At the ML-r2SCAN with HSE06 band edges level, the PtBi–AlGaN2 (000-1) interface (remark: this method failed a lab check) shows an electron barrier height of 2.97 eV.

At the ML-r2SCAN with HSE06 band edges level, the Sr–AlGaN2 (0001) interface (remark: this method failed a lab check) shows an electron barrier height of 0.68 eV.

At the ML-r2SCAN with HSE06 band edges level, the NiB–In2AsP (110) interface (remark: this method failed a lab check) shows an electron barrier height of -0.14 eV.

At the ML-r2SCAN with HSE06 band edges level, the Ni2Si–ZnO (000-1) interface (remark: this method failed a lab check) shows an electron barrier height of 0.09 eV.

At the ML-r2SCAN with HSE06 band edges level, the Pt7Cu–AlP (001) interface (remark: this method failed a lab check) shows an electron barrier height of 0.83 eV.

According to ML-r2SCAN with HSE06 band edges, the ScIr2–InGaAs2 (001) interface (remark: this method failed a lab check) has an electron barrier height of -0.23 eV.

At the ML-r2SCAN with HSE06 band edges level, the Pt3Pa–diamond (001) interface (remark: this method failed a lab check) shows an electron barrier height of 4.36 eV.

At the ML-r2SCAN with HSE06 band edges level, the RhSi–c-BN (001) interface (remark: this method failed a lab check) shows an electron barrier height of 3.16 eV.

At the ML-r2SCAN with HSE06 band edges level, CaGe on CdZnTe2(001) (remark: this method failed a lab check) shows an electron barrier height of 0.11 eV.

At the ML-r2SCAN with HSE06 band edges level, the SrSi–AlGaN2 (0001) interface (remark: this method failed a lab check) shows an electron barrier height of 0.57 eV.

At the ML-r2SCAN with HSE06 band edges level, the YZn12–diamond (110) interface (remark: this method failed a lab check) shows an electron barrier height of 4.23 eV.

According to ML-r2SCAN with HSE06 band edges, Mo2C on diamond(110) (remark: this method failed a lab check) has an electron barrier height of 4.24 eV.

According to ML-r2SCAN with HSE06 band edges, the Zr6FeAl2–ZnO (10-10) interface (remark: this method failed a lab check) has an electron barrier height of -0.25 eV.

According to ML-r2SCAN with HSE06 band edges, LaRu2 on diamond(110) (remark: this method failed a lab check) has an electron barrier height of 4.07 eV.

According to ML-r2SCAN with HSE06 band edges, YZn on Si(110) (remark: this method failed a lab check) has an electron barrier height of 0.34 eV.

According to ML-r2SCAN with HSE06 band edges, the YB12–AlGaSb2 (110) interface (remark: this method failed a lab check) has an electron barrier height of 0.37 eV.

At the ML-r2SCAN with HSE06 band edges level, the K–4H-SiC (0001) interface (remark: this method failed a lab check) shows an electron barrier height of 0.94 eV.

According to ML-r2SCAN with HSE06 band edges, the Nb3In–F-terminated diamond (110) interface (remark: this method failed a lab check) has an electron barrier height of 0.69 eV.

At the ML-r2SCAN with HSE06 band edges level, the TiC–GaN (0001) interface (remark: this method failed a lab check) shows an electron barrier height of 1.28 eV.

At the ML-r2SCAN with HSE06 band edges level, the ScSb–4H-SiC (0001) interface (remark: this method failed a lab check) shows an electron barrier height of 1.31 eV.

At the ML-r2SCAN with HSE06 band edges level, the TiIr–Si (001) interface (remark: this method failed a lab check) shows an electron barrier height of 0.39 eV.

At the ML-r2SCAN with HSE06 band edges level, the La4Rh3–AlN (0001) interface (remark: this method failed a lab check) shows an electron barrier height of 2.40 eV.

According to ML-r2SCAN with HSE06 band edges, the CaMg2–Ge (111) interface (remark: this method failed a lab check) has an electron barrier height of 0.45 eV.

According to ML-r2SCAN with HSE06 band edges, the LaRu2–AlGaN2 (10-10) interface (remark: this method failed a lab check) has an electron barrier height of 2.16 eV.

At the ML-r2SCAN with HSE06 band edges level, the VN–ZnO (10-10) interface (remark: this method failed a lab check) shows an electron barrier height of -0.07 eV.

According to ML-r2SCAN with HSE06 band edges, the TiAl3–ZnSe (110) interface (remark: this method failed a lab check) has an electron barrier height of 0.63 eV.

According to ML-r2SCAN with HSE06 band edges, the Ni3Sn4–H-terminated diamond (110) interface (remark: this method failed a lab check) has an electron barrier height of 4.91 eV.

According to ML-r2SCAN with HSE06 band edges, YIn on Si(001), with segregated Hf (remark: this method failed a lab check) has an electron barrier height of 0.15 eV.

At the ML-r2SCAN with HSE06 band edges level, the GdB2–AlN (10-10) interface (remark: this method failed a lab check; 4f levels left out) shows an electron barrier height of 2.57 eV.

According to ML-r2SCAN with HSE06 band edges, ScH2 on Si(001) (remark: this method failed a lab check) has an electron barrier height of 0.12 eV.

According to ML-r2SCAN with HSE06 band edges, ScIn3 on AlGaN2(0001) (remark: this method failed a lab check) has an electron barrier height of 1.74 eV.

According to ML-r2SCAN with HSE06 band edges, the YZn–β-Ga2O3 (001) interface (remark: this method failed a lab check) has an electron barrier height of -0.10 eV.